Surrogate-model predictions

TaGe₂ (101̄1) (P6₂22) on top of As₂Te₃ (001) (C2/m) was studied in estimated r²SCAN+rVV10 (remark: this method failed a lab check: work of separation), where its work of separation equals 1.13 J/m².

Within estimated r²SCAN+rVV10, the zircon-structured YPO₄ (100)/Ca (001) interface (remark: this method failed a lab check: a work of adhesion's change between two substrates) is found to have a work of separation of 0.97 J/m².

Ti₂InN (0001) (P6₃/mmc) on top of ZnSe (111)B (F4̄3m) was studied in estimated r²SCAN+rVV10 (remark: this method failed a lab check: work of separation), where its work of separation equals 3.1 J/m².

YAg (100) (Pm3̄m) on top of NbPd₃ (101) (I4/mmm) was studied in estimated r²SCAN+rVV10, where its work of separation equals 3.74 J/m².

PbF₂ (111) (Fm3̄m) on top of Rb₂SnCl₆ (111) (Fm3̄m) was studied in estimated r²SCAN+rVV10, where its work of separation equals 0.34 J/m².

Within estimated r²SCAN+rVV10, Mo₃Ge (111) (Pm3̄n) on top of RbSmO₂ (0001) (R3̄m) (remark: this method failed a lab check: work of separation) is found to have a work of separation of 0.57 J/m².

SnF₄ (001) (I4/mmm) on top of MgO (100) (Fm3̄m) was studied in estimated r²SCAN+rVV10, where its work of separation equals 0.52 J/m².

Within estimated r²SCAN+rVV10, YIr₂ (111) (Fd3̄m) on top of YPo (100) (Fm3̄m) is found to have a work of separation of 1.69 J/m².

Nb₅B₆ (010) (Cmmm) on top of NaRhO₂ (0001) (R3̄m) was studied in estimated r²SCAN+rVV10 (remark: this method failed a lab check: work of separation), where its work of separation equals 0.74 J/m².

Within estimated r²SCAN+rVV10, MoO₂ (101) (P4₂/mnm) on top of RbTbS₂ (101̄4) (R3̄m) (remark: this method failed a lab check: work of separation) is found to have a work of separation of 1.01 J/m².

YSi₂ (101̄0) (P6/mmm) on top of In₆WO₁₂ (112̄0) (R3̄) was studied in estimated r²SCAN+rVV10 (remark: this method failed a lab check: work of separation), where its work of separation equals 1.3 J/m².

Within estimated r²SCAN+rVV10, Fm-3m ZrB12(100) on Im-3m Ra(110) is found to have a work of separation of 2.28 J/m².